Estimates for ideal, clean interfaces

| crystal | functional | remark | ideal work of separation [J m⁻²] |
|---|---|---|---|
| cubic Ir(111) on top of monoclinic ZnSiO3(100) | ML-predicted r2SCAN+rVV10 | this method failed a lab check: work of separation | 1.4 |
| 4H-CdBr2(0001) [4H polytype] on top of trigonal Nd2O2Se(0001) | ML-predicted r2SCAN+rVV10 | - | 0.5 |
| hexagonal Ti2InN(0001) on top of hexagonal K3Bi(10-10) | ML-predicted r2SCAN+rVV10 | this method failed a lab check: work of separation | 1.1 |
| orthorhombic CrB(010) on top of hexagonal CdS(10-10) | ML-predicted r2SCAN+rVV10 | this method failed a lab check: work of separation | 1.7 |
| orthorhombic Ta5B6(010) on top of β-CdUO4(010) | ML-predicted r2SCAN+rVV10 | this method failed a lab check: work of separation | 1.7 |
| orthorhombic LaRh(001) on top of orthorhombic Cu2GeTe3(121) | ML-predicted r2SCAN+rVV10 | - | 2.3 |
| orthorhombic V2MoO8(010) on top of cubic GaAs(110) | ML-predicted r2SCAN+rVV10 | - | 1 |
| D0a TaNi3(001) on top of tetragonal NbP(001) | ML-predicted r2SCAN+rVV10 | - | 4.6 |
| cubic ZnGa2O4(111) on top of monoclinic As2Te3(100) | ML-predicted r2SCAN+rVV10 | - | 0.8 |
| Fm-3m TiN(100) on P-4m2 InGaAs2(001) [zincblende (100)] | ML-predicted r2SCAN+rVV10 | this method failed a lab check: work of separation | 1.1 |
| rhombohedral NaErS2(10-14) on top of rhombohedral NaLuS2(10-14) | ML-predicted r2SCAN+rVV10 | - | 1.3 |
| fcc Cu(111) on top of cubic AgBr(100) | ML-predicted r2SCAN+rVV10 | this method failed a lab check: work of separation | 1.1 |
| orthorhombic ZrGe2(010) on top of orthorhombic Ru2Si(010) | ML-predicted r2SCAN+rVV10 | - | 3.6 |
| tetragonal Nb3Si(100) on top of fcc Pt(100) | ML-predicted r2SCAN+rVV10 | - | 5.7 |
| cubic AgBr(100) on top of tetragonal RbN3(001) | ML-predicted r2SCAN+rVV10 | - | 0.2 |
| orthorhombic CrB(021) on top of fluorite-type PrH2(110) | ML-predicted r2SCAN+rVV10 | - | 3 |